Compound & Space group & System & Method & Remark & Result \\
\hline
Mg2Pt2F & Cmce & (010) surface & ML-GGA-PBEsol & - & surface energy 0.85 J/m2 \\
rhombohedral Ba$_{6}$AgAu$_{2}$N & R3 & - & ML-r²SCAN & - & predicted band gap 0.00 eV \\
ML α-In$_{2}$Se$_{3}$ (octahedral indium down) in contact with magnesium(10-10) & - & - & ML-r2SCAN+rVV10 & - & unrelaxed work of separation 2.40 J/m² \\
ScNiGa$_{2}$ deposited on CdZnTe$_{2}$(110) & - & - & ML-r²SCAN & - & interface energy 0.51 J/m² \\
NbGa$_{3}$(001) [I4/mmm] deposited on Mg$_{3}$P$_{2}$O$_{8}$(011) [P2$_{1}$/c] & - & - & ML-r2SCAN+rVV10 with HSE06 band edges & this method failed a lab check & electron barrier 2.59 eV \\
amorphous cobalt-iron-molybdenum-boron (66 at.% Co, 9 at.% Fe, 6 at.% Mo and 19 at.% B) & - & - & ML-r²SCAN & a learned potential made the glass & formation energy 0.05 eV/atom \\
Ti2NbHgB4 & P-6m2 & - & ML-r²SCAN & - & plasma frequency 3.50 eV \\
amorphous Ge26As20Se54 & - & - & ML-r2SCAN with HSE06's shift & a learned potential made the glass; this method failed a lab check & predicted Tauc gap 1.39 eV \\
rhombohedral Co$_{4}$Ir$_{2}$Ru & R-3m & - & ML-r²SCAN & - & plasma frequency 5.50 eV \\
silica(10-10) [P3$_{2}$21] covered by indium monoselenide (0001) [P6$_{3}$/mmc] & - & - & ML-r2SCAN+rVV10 with HSE06 band edges & - & valence offset (film less substrate) 3.56 eV \\
monoclinic Zr$_{12}$Sn$_{2}$TcSiO$_{32}$ & C2 & - & ML-r²SCAN & - & hole mass 20.7 m_e \\
tetragonal Sr$_{2}$Ca$_{2}$As$_{2}$S & I4/mmm & (100) surface, from the bulk band edges & ML-r2SCAN+rVV10 & - & ionization potential 3.58 eV \\